Predictions of a model fitted to DFT for possibly hypothetical materials (not calculations):

At the ML-DFT (r2SCAN) level, crystalline IrW on amorphous Al2O3 with 7 O/nm² between them (remark: a learned potential made the glass) shows a work of separation with slabs frozen at the interface geometry of 1.71 J/m².

According to ML-r²SCAN+rVV10, Pa(OH)5·H2O (Cm, no. 8) has a valence-band hole effective mass of 3.9 m0.